Estimated by a model fitted to DFT

At the estimated HSE06 level, Ca on the Hf site next to W in place of one Hf atom in polar orthorhombic HfO2 [Pca21] shows a defect-pair binding energy for Ca_Hf(-2) + W_Hf(-1) → Ca_Hf–W_Hf(-3) of -0.17 eV.